Neural-network predictions for real and hypothetical materials (not simulated directly)

Calculations on Y6GeCl11 (space group C2/m) with ML-DFT-HSE06 yield an estimated band gap of 0.3 eV. With ML-DFT-HSE06, we obtain for Cu$_{4}$Hf$_{2}$Nb$_{4}$Ni (space group I4/m) an estimated band gap of 0.0 eV. Calculations on O$_{56}$OsP$_{16}$Zr$_{7}$ (space group P$\bar{1}$) with ML-PBE0 yield an estimated band gap of 3.1 eV. Calculations on K6La5V3Ag6Te12S6 (space group C222) with ML-DFT-HSE06 yield an estimated band gap of 1.1 eV. Calculations on Ac$_{2}$MgO$_{6}$Ti (space group P2$_{1}$/c) with ML-DD-RSH-CAM with spin-orbit coupling yield an estimated band gap of 5.9 eV. Calculations on BaHfN$_{4}$TiZn (space group P2$_{1}$) with ML-DFT-HSE06 yield an estimated band gap of 3.2 eV. With ML-DFT-HSE06, we obtain for P$_{12}$PdRu$_{4}$ (space group Im$\bar{3}$) an estimated band gap of 0.0 eV. With ML-DFT-HSE06, we obtain for AgC$_{2}$FMoO$_{6}$ (space group P$\bar{6}$2m) an estimated band gap of 2.8 eV. Calculations on S$_{6}$ScY$_{3}$ (space group Pnnm) with ML-DFT-HSE06 yield an estimated band gap of 1.4 eV. Calculations on KRaGdMoO6 (space group F-43m) with ML-DFT-HSE06 yield an estimated band gap of 3.0 eV. With ML-HSEsol, we obtain for CsNdO$_{7}$Ta$_{2}$ (space group Pmc2$_{1}$) (remark: 4f levels left out) an estimated band gap of 4.2 eV. With ML-GW (G0W0 from HSE06), we obtain for W3InO7 (space group Fm-3m) an estimated band gap of 1.0 eV. With ML-GW (G0W0 from r2SCAN), we obtain for LiBS2 (space group I-42d) an estimated band gap of 4.2 eV. Calculations on Pd$_{3}$Se$_{2}$ (space group R32) with ML-DFT-HSE06 yield an estimated band gap of 0.0 eV. Calculations on P$_{2}$RbS$_{6}$Sc (space group P2$_{1}$) with ML-G0W0 with spin-orbit coupling yield an estimated band gap of 4.3 eV. With ML-DFT-HSE06, we obtain for C$_{9}$H$_{10}$ClRuO$_{2}$ (space group P$\bar{1}$) an estimated band gap of 3.3 eV. With ML-DFT-HSE06, we obtain for GdMgScO4 (space group Pnma) an estimated band gap of 5.3 eV. With ML-GW (G0W0 from r2SCAN), we obtain for F$_{24}$Mg$_{2}$PV$_{3}$ (space group R3m) an estimated band gap of 7.6 eV. With ML-DFT-HSE06, we obtain for In$_{4}$MgNiSe$_{8}$ (space group R3m) an estimated band gap of 0.8 eV. With ML-DFT-HSE06, we obtain for AgF$_{6}$NaRh (space group P$\bar{3}$1c) an estimated band gap of 0.3 eV. With ML-DFT-HSE06, we obtain for Mn$_{2}$S$_{4}$V (space group C2/m) an estimated band gap of 0.0 eV. With ML-HSE06 with spin-orbit coupling, we obtain for ordered CdSi$_{0.5}$Ge$_{0.5}$As$_{2}$ (space group I$\bar{4}$) an estimated band gap of 0.9 eV. With ML-DFT-HSE06, we obtain for Ag$_{2}$Cs$_{4}$Se$_{8}$TiW (space group C2) an estimated band gap of 1.7 eV. Calculations on K3Zn4S4 (space group Pbam) with ML-DFT-HSE06 yield an estimated band gap of 1.4 eV.